Estimated by a model fitted to DFT

Crystal	Functional	Remark	Work of separation [J m-2]
rhombohedral ZrCl2(0001) on top of 4H SiC(0001)B	estimated r2SCAN+rVV10	-	0.3
monoclinic Nb2Se(001) on top of orthorhombic BaI2(101)	estimated r2SCAN+rVV10	this method failed a lab check: work of separation	0.5
hexagonal Pt2B(0001) on top of hexagonal MoSe2(0001)	estimated r2SCAN+rVV10	this method failed a lab check: work of separation	0.9
cubic BaNbO3(110) on top of orthorhombic Sb2Se3(100)	estimated r2SCAN+rVV10	this method failed a lab check: work of separation	0.9
fcc Co(100) on top of cubic YN(100)	estimated r2SCAN+rVV10	this method failed a lab check: work of separation	1.4
Pnnm CuSe2(101) on Pnnm CaCl2(010)	estimated r2SCAN+rVV10	this method failed a lab check: work of separation	0.3
cubic Ca(110) on top of cubic RuAl(100)	estimated r2SCAN+rVV10	-	3.1
Al(111) on a MgF2(101) substrate	estimated r2SCAN+rVV10	this method failed a lab check: a work of adhesion's change between two substrates	0.3
cubic RuAl(110) on top of rutile RuO2(101)	estimated r2SCAN+rVV10	-	3.1
R-3m Al4C3(0001) on C2/m ZnV2O6(10-1)	estimated r2SCAN+rVV10	-	1
orthorhombic YSi(111) on top of cubic RuS2(100)	estimated r2SCAN+rVV10	this method failed a lab check: work of separation	1.8
P63/mcm Ti5Si3(10-10) on Fm-3m LiI(110)	estimated r2SCAN+rVV10	this method failed a lab check: work of separation	1.1
Fd-3m HfMo2(110) on R-3 ZnTiO3(10-14)	estimated r2SCAN+rVV10	this method failed a lab check: work of separation	3.2
hexagonal Ti(10-10) on top of rhombohedral RbYS2(10-14)	estimated r2SCAN+rVV10	this method failed a lab check: work of separation	1.6
tetragonal YSi2(103) on top of α-W(110)	estimated r2SCAN+rVV10	-	3.7
hexagonal SrPd5(0001) on top of orthorhombic IrSi(010)	estimated r2SCAN+rVV10	-	3.7
cubic CoAl(100) on top of cubic Cu3NbSe4(100)	estimated r2SCAN+rVV10	this method failed a lab check: work of separation	2.6
Pnma LaRhO3(110) on Pnnm FeP2(001)	estimated r2SCAN+rVV10	-	3
Be(0001) on a SrO(110) substrate	estimated r2SCAN+rVV10	this method failed a lab check: a work of adhesion's change between two substrates	1.6
I-42d CuGaS2(110) on Pm-3m KHgF3(110)	estimated r2SCAN+rVV10	-	1.2
L12 VIr3(111) on top of rhombohedral Sb2TeSe2(0001)	estimated r2SCAN+rVV10	this method failed a lab check: work of separation	1.5
WC-type MoP(10-11) on top of orthorhombic PdGe(011)	estimated r2SCAN+rVV10	-	2.5
hexagonal CuAlO2(10-10) on top of tetragonal ScVO4(101)	estimated r2SCAN+rVV10	-	1.1
face-centered cubic Ni(110) on top of hexagonal WC(10-11)	estimated r2SCAN+rVV10	-	4.3
cubic LaMg2(110) on top of β-Ta2N(10-10)	estimated r2SCAN+rVV10	-	2.9
monoclinic TiS3(10-1) on top of cubic BaZrO3(110)	estimated r2SCAN+rVV10	-	0.7
cubic Ir(110) on top of tetragonal YSi2(001)	estimated r2SCAN+rVV10	-	5.2
4H SiC(10-10) on top of trigonal Sm2O2Se(01-11)	estimated r2SCAN+rVV10	-	1.7
R-3m RbTmO2(0001) on Fm-3m SrF2(110)	estimated r2SCAN+rVV10	-	0.3
monoclinic ZrS3(001) on top of monoclinic BiO2(100)	estimated r2SCAN+rVV10	-	0.2
cubic AuZn(110) on top of monoclinic Nb2Se(100)	estimated r2SCAN+rVV10	-	1.9
bcc Mo(100) on top of fcc Rh(111)	estimated r2SCAN+rVV10	-	5.3